At the ML-r2SCAN level, a-Si0.72Y0.19Sc0.09O1.28N0.38 (remark: a learned potential made the glass) shows a ΔE_f of -2.66 eV atom⁻¹.